Neural-network predictions:

With ML-r2SCAN, we obtain for Ta7Nb5B2Mo7 (No. 1) a 400–700 nm absorption cross section per volume of a sphere in water in the small-particle limit of 11.1 μm²/μm³.
With ML-r2SCAN, we obtain for Hf3Ni (No. 223) a 400–700 nm absorption cross section per volume of a sphere in water in the small-particle limit of 14.0 μm²/μm³.
Calculations on Y6CoNiAg2 (P3m1) with ML-r2SCAN yield a 400–700 nm absorption cross section per volume of a sphere in water in the small-particle limit of 21.6 μm²/μm³.
Calculations on Sr6RhPt (Amm2) with ML-r²SCAN+rVV10 yield a 400–700 nm absorption cross section per volume of a sphere in water in the small-particle limit of 36.0 μm²/μm³.
Calculations on TiVMn2As4 (No. 10) with ML-r2SCAN yield a 400–700 nm absorption cross section per volume of a sphere in water in the small-particle limit of 14.7 μm²/μm³.
With ML-r2SCAN, we obtain for SrAuIn4 (No. 51) a 400–700 nm absorption cross section per volume of a sphere in water in the small-particle limit of 11.4 μm²/μm³.
With ML-r2SCAN, we obtain for Ge3P9Pd20 (I4/mmm) a 400–700 nm absorption cross section per volume of a sphere in water in the small-particle limit of 17.7 μm²/μm³.
With ML-r2SCAN, we obtain for CaPtSi2 (No. 63) a 400–700 nm absorption cross section per volume of a sphere in water in the small-particle limit of 19.5 μm²/μm³.
Calculations on Zr10CoNi (No. 35) with ML-r2SCAN yield a 400–700 nm absorption cross section per volume of a sphere in water in the small-particle limit of 13.4 μm²/μm³.
With ML-r2SCAN, we obtain for ThMg7Sn23Rh7 (No. 115) a 400–700 nm absorption cross section per volume of a sphere in water in the small-particle limit of 12.5 μm²/μm³.
Calculations on Sn2TiMn3 (C2/m) with ML-r2SCAN yield a 400–700 nm absorption cross section per volume of a sphere in water in the small-particle limit of 14.4 μm²/μm³.
With ML-r2SCAN, we obtain for Zr12WMg3 (No. 123) a 400–700 nm absorption cross section per volume of a sphere in water in the small-particle limit of 14.5 μm²/μm³.
Calculations on BaPb2P2 (No. 139) with ML-r2SCAN yield a 400–700 nm absorption cross section per volume of a sphere in water in the small-particle limit of 9.1 μm²/μm³.
With ML-r2SCAN, we obtain for Hf2ScNiCu2Ga3 (No. 38) a 400–700 nm absorption cross section per volume of a sphere in water in the small-particle limit of 14.4 μm²/μm³.
Calculations on TiNb5Ge2 (No. 115) with ML-r2SCAN yield a 400–700 nm absorption cross section per volume of a sphere in water in the small-particle limit of 11.1 μm²/μm³.
With ML-r2SCAN, we obtain for Cu2CdSnO4 (No. 121) a 400–700 nm absorption cross section per volume of a sphere in water in the small-particle limit of 8.09 μm²/μm³.
Calculations on Ca8Y2Zr9GaAg8 (No. 83) with ML-r2SCAN yield a 400–700 nm absorption cross section per volume of a sphere in water in the small-particle limit of 23.2 μm²/μm³.
Calculations on ScAl5 (No. 47) with ML-r2SCAN yield a 400–700 nm absorption cross section per volume of a sphere in water in the small-particle limit of 7.95 μm²/μm³.
Calculations on BaCo2SiC (No. 63) with ML-r2SCAN yield a 400–700 nm absorption cross section per volume of a sphere in water in the small-particle limit of 16.8 μm²/μm³.
With ML-r2SCAN, we obtain for Fe2PSc (No. 225) a 400–700 nm absorption cross section per volume of a sphere in water in the small-particle limit of 11.9 μm²/μm³.
With ML-r2SCAN, we obtain for LaPtMg (No. 194) a 400–700 nm absorption cross section per volume of a sphere in water in the small-particle limit of 25.0 μm²/μm³.
With ML-r2SCAN, we obtain for Mg4Nb2AlZn11Pd10 (No. 1) a 400–700 nm absorption cross section per volume of a sphere in water in the small-particle limit of 16.8 μm²/μm³.
Calculations on Mg7Nb7MoRu10Rh7 (No. 156) with ML-r2SCAN yield a 400–700 nm absorption cross section per volume of a sphere in water in the small-particle limit of 7.77 μm²/μm³.
Calculations on TiFe4In (No. 216) with ML-r2SCAN yield a 400–700 nm absorption cross section per volume of a sphere in water in the small-particle limit of 14.0 μm²/μm³.